Estimated by a model fitted to DFT

Within ML-HSE06, a sodium–fluorine defect pair (Na_Si–F_i) in alpha-quartz silica (No. 154) (remark: shallow levels aren't counted) is found to have a transition level ε(−2/−1) measured down from the CBM of 4.7 eV.

An arsenic–tin defect pair (AsN–SnAl) in aluminum nitride (AlN) was studied in ML-predicted HSE06 (remark: shallow levels aren't counted), where its transition level ε(−1/+1) measured down from the CBM equals 1.31 eV.

An arsenic–strontium defect pair (AsO–SrZr) in baddeleyite (zirconium dioxide) was studied in ML-estimated HSE06 (remark: shallow levels aren't counted), where its transition level ε(+3/+5) measured down from the CBM equals 3.99 eV.

Within surrogate HSE06, a titanium–tungsten defect pair (TiHf–WHf) in monoclinic HZO (HfZrO4) (No. 7) (an ordered alloy) (remark: shallow levels aren't counted) is found to have a transition level ε(−4/−2) measured down from the CBM of 0.49 eV.

Within ML-estimated HSE06, carbon in an interstitial position complexed with vanadium in an interstitial position in orthorhombic hafnia (HfO2) (No. 29) (remark: shallow levels aren't counted) is found to have a transition level ε(−2/−1) measured down from the CBM of 1.26 eV.

Within ML-estimated HSE06, an indium–tin defect pair (InZn–SnZn) in zinc selenide (ZnSe) (remark: shallow levels aren't counted) is found to have a transition level ε(+1/+3) measured down from the CBM of 1.2 eV.

Within surrogate HSE06, a beryllium–vacancy defect pair (BeZn–VZn) in monoclinic IGZO (InGaZnO4) (No. 10) (an ordered alloy) (remark: shallow levels aren't counted) is found to have a transition level ε(−2/−1) measured down from the CBM of 1.65 eV.

Within surrogate HSE06, a silver–nitrogen defect pair (AgSi–NO) in zircon (ZrSiO4) (remark: shallow levels aren't counted) is found to have a transition level ε(−1/0) measured down from the CBM of 3.79 eV.

Within ML-HSE06, a germanium–gallium defect pair (Ge_Ga–Ga_i) in gallium nitride (GaN) (remark: shallow levels aren't counted) is found to have a transition level ε(+2/+4) measured down from the CBM of 1.85 eV.

Within surrogate HSE06, chlorine in an interstitial position complexed with vanadium in an interstitial position in silicon (Si) (remark: shallow levels aren't counted) is found to have a transition level ε(0/+1) measured down from the CBM of 0.41 eV.

Within ML-HSE06, Cu on In's site next to interstitial Co in bixbyite In2O3 (Ia-3) (remark: shallow levels aren't counted) is found to have a transition level ε(0/+1) measured down from the CBM of 0.82 eV.